Learned estimates of DFT results for materials that may not exist (not simulated directly)

Task: estimate the ML-r²SCAN+rVV10 with HSE06 band edges result for B1 MgO(100) on rhombohedral LaSb$_{5}$O$_{12}$(10-14).
Answer: valence band offset of MgO with respect to LaSb$_{5}$O$_{12}$ 0.65 eV

Task: estimate the ML-r²SCAN, quasi-harmonic to first order result for Mg$_{16}$Zr$_{2}$Ni$_{2}$BPt$_{2}$Rh$_{4}$ in No. 215.
Answer: average linear CTE at 300 K (r2SCAN) 12.1 10⁻⁶/K

Task: estimate the ML-DFT (r2SCAN) result for AgGeSiAs3 in Cm.
Answer: rigidity modulus 31.1 GPa

Q: What does ML-r²SCAN+rVV10 give for C$_{18}$H$_{8}$Lu$_{3}$N$_{3}$O$_{3}$ in No. 15?
A: The estimated E$_{gap}$ is 2.57 eV.

Task: estimate the ML-DFT (r2SCAN) result for KCuSe2 in Cmcm.
Answer: rigidity modulus 9.2 GPa

Q: What does ML-r²SCAN+rVV10 with HSE06 band edges give for I on Te's site in Cd4TeSe3 in R3m (remark: further charges may be stable)?
A: The (+/0) donor level above the valence band is 0.90 eV.

Q: What does ML-r²SCAN+rVV10 give for DyAl2PBr6 in P-1 (temperature: 300)?
A: The r2SCAN-BTE orientationally averaged lattice thermal conductivity at 300 K in the isotopically pure limit is 0.51 W/(m·K).

Task: estimate the ML-DFT (r2SCAN) result for NH4RbBr2 in I41/amd.
Answer: rigidity modulus 7.4 GPa

Task: estimate the ML-r²SCAN+rVV10 result for amorphous Al94S6 oxide (remark: a learned potential made the glass).
Answer: mass density ρ$_{m}$ 3.16 g/cc

Q: What does ML-r²SCAN+rVV10 give for C$_{14}$H$_{10}$CdN$_{6}$S$_{2}$ in No. 2?
A: The bulk modulus is 15.3 GPa.

Q: What does ML-r²SCAN+rVV10 with HSE06 band edges give for selenium on the arsenic site in RbFr$_{2}$As$_{3}$Se$_{6}$ in No. 1 (defect formation energy minimized over growth conditions) (remark: further charges may be stable)?
A: The formation energy ΔE$_{f}$ with the Fermi level at the center of the bandgap is 0.79 eV.

Q: What does ML-HSE06 + SOC give for the In$_{0.375}$Ga$_{0.625}$As$_{0.5}$Sb$_{0.5}$–Zn$_{0.75}$Mg$_{0.25}$S$_{0.4375}$Te$_{0.5625}$ heterointerface grown on Al$_{0.9375}$Ga$_{0.0625}$Sb(001) (remark: this method failed a lab check)?
A: The conduction band offset of Zn$_{0.75}$Mg$_{0.25}$S$_{0.4375}$Te$_{0.5625}$ with respect to In$_{0.375}$Ga$_{0.625}$As$_{0.5}$Sb$_{0.5}$ is 0.79 eV.

Task: estimate the ML-DFT (r2SCAN) result for the (1 0 0) face of rubidium calcium niobium oxide Rb$_{2}$CaNb$_{2}$O$_{7}$ in No. 42.
Answer: E$_{vac}$ − E$_{VBM}$ 3.43 eV

Q: What does ML-r²SCAN+rVV10 give for the (100) surface of K2Ti4O9 in C2/m?
A: The E$_{vac}$ − E$_{VBM}$ is 4.83 eV.

Task: estimate the ML-HSE06 + SOC result for the AlGaP (Al content 56.25%)–InAlP (In content 12.5%) heterointerface grown on Al$_{0.1875}$Ga$_{0.8125}$P(001) (remark: this method failed a lab check).
Answer: conduction band offset of In$_{0.125}$Al$_{0.875}$P with respect to Al$_{0.5625}$Ga$_{0.4375}$P -0.22 eV

Task: estimate the ML-r²SCAN+rVV10 result for monolayer SnSe$_{2}$ in contact with HfN(100).
Answer: unrelaxed separation energy per unit area 2.98 J m⁻²